Estimates for ideal, clean interfaces

[ML-r2SCAN+rVV10] BaPd(010)/Nb₂₁S₈(110) interface: work of separation = 1.77 J/m^2
[ML-r2SCAN+rVV10] Cmcm Sr2Ta2O7(010) on Fd-3m Si(110): work of separation = 1.14 J/m^2
[ML-r2SCAN+rVV10] P63/mmc Nb2AlC(0001) on P63/mmc Nb2GaC(0001): work of separation = 5.78 J/m^2
[ML-r2SCAN+rVV10] Fd-3m TiW(110) [bcc (110)] on Pnma TiB(001): work of separation = 4.83 J/m^2
[ML-r2SCAN+rVV10] Be(0001) on top of orthorhombic perovskite-type LaGaO₃(120) (remark: this method failed a lab check: a work of adhesion's change between two substrates): work of separation = 1.55 J/m^2
[ML-r2SCAN+rVV10] Im-3m Mo(110) on Pm-3m YPt3(110): work of separation = 4.76 J/m^2
[ML-r2SCAN+rVV10] TiH₂(101)/MoO₃(100) interface (remark: this method failed a lab check: work of separation): work of separation = 1.72 J/m^2
[ML-r2SCAN+rVV10] PtGe₂(110)/tetragonal BaTiO₃(110) interface (remark: this method failed a lab check: work of separation): work of separation = 1.12 J/m^2
[ML-r2SCAN+rVV10] BeSiN₂(100)/SnSe(100) [Pnma] interface: work of separation = 1.44 J/m^2
[ML-r2SCAN+rVV10] Hf(0001)/CoGe₂(110) interface: work of separation = 4.37 J/m^2
[ML-r2SCAN+rVV10] Ti₂C(110)/VTc(100) interface: work of separation = 5.03 J/m^2
[ML-r2SCAN+rVV10] TiAl(001)/ZnAl₂O₄(110) interface (remark: this method failed a lab check: work of separation): work of separation = 3.04 J/m^2
[ML-r2SCAN+rVV10] PdCoO₂(0001)/InF₃(112̄0) interface (remark: this method failed a lab check: work of separation): work of separation = 1.74 J/m^2
[ML-r2SCAN+rVV10] IrSi(010)/TaIr₃(111) interface: work of separation = 4.48 J/m^2
[ML-r2SCAN+rVV10] P-4m2 AlInAs2(100) [zincblende (110)] on Fd-3m ZnRh2O4(110): work of separation = 3.29 J/m^2
[ML-r2SCAN+rVV10] FePt(100)/Nb(110) interface: work of separation = 5.22 J/m^2
[ML-r2SCAN+rVV10] CoB(210)/NdCd(110) interface: work of separation = 3.09 J/m^2
[ML-r2SCAN+rVV10] trigonal SiO₂(101̄0)/SrCaSi(001) interface: work of separation = 2.51 J/m^2
[ML-r2SCAN+rVV10] R-3m PdCoO2(01-15) on I4/m Nb5Se4(100): work of separation = 1.4 J/m^2
[ML-r2SCAN+rVV10] I4/mcm Ni2B(211) on Pnma Co2Si(100): work of separation = 5.21 J/m^2
[ML-r2SCAN+rVV10] TaN(101̄1) [P6̄2m]/Ga₂AsP(100) [zincblende (110)] interface (remark: this method failed a lab check: work of separation): work of separation = 1.84 J/m^2
[ML-r2SCAN+rVV10] YNi₂(111)/NiSi₂(111) interface: work of separation = 3.84 J/m^2
[ML-r2SCAN+rVV10] Nb₃Ge(111)/Ta(110) interface: work of separation = 4 J/m^2
[ML-r2SCAN+rVV10] Ti(0001) on CaTiO3(100) (orthorhombic perovskite structure) (remark: this method failed a lab check: a work of adhesion's change between two substrates): work of separation = 2.78 J/m^2
[ML-r2SCAN+rVV10] Ru(0001)/CuS(0001) interface: work of separation = 2.67 J/m^2
[ML-r2SCAN+rVV10] RhTe(101̄0)/LaPt₂(110) interface: work of separation = 2.09 J/m^2
[ML-r2SCAN+rVV10] Zr₃AlN(010)/TiO₂(110) [P4₂/mnm] interface (remark: this method failed a lab check: work of separation): work of separation = 3.68 J/m^2
[ML-r2SCAN+rVV10] P63/mmc Cr2AlC(10-10) on P63/mmc V2AlC(10-10): work of separation = 5.05 J/m^2
[ML-r2SCAN+rVV10] ThRh₃(111)/GaAs(110) interface (remark: this method failed a lab check: work of separation): work of separation = 2.43 J/m^2
[ML-r2SCAN+rVV10] Cr₂AlC(0001)/BaCl₂(100) interface (remark: this method failed a lab check: work of separation): work of separation = 0.71 J/m^2
[ML-r2SCAN+rVV10] KAuO₂(010)/BaSnO₃(100) interface: work of separation = 0.65 J/m^2
[ML-r2SCAN+rVV10] YSe(100)/Pb₂ZrTiO₆(110) [perovskite (100)] interface (remark: this method failed a lab check: work of separation): work of separation = 2.14 J/m^2